At the ML-r2SCAN with HSE06 band edges level, a missing Au atom in SnAu2CdS4 (P-42c) (in the growth that favours it most) (remark: further charges may be stable) shows a defect formation energy at mid-gap of 0.57 eV.
According to ML-r2SCAN with HSE06 band edges, S on the Er site in InEr3S6 (Pnnm) (remark: further charges may be stable; 4f levels left out) has a trap level E_t − E_v (1+/0) of 0.80 eV.
According to ML-hybrid DFT (HSE06), a N-on-O substitution in Y2O3 (Ia-3) (remark: further charges may be stable) has a trap level E_t − E_v (0/1-) of 2.44 eV.
According to ML-DFT (r2SCAN), ordered MgGe0.5Sn0.5P2 (I-4) has a direction-averaged phonon thermal conductivity of the isotopically pure crystal at 300 K from the Boltzmann transport equation with r2SCAN of 19.8 W m⁻¹ K⁻¹.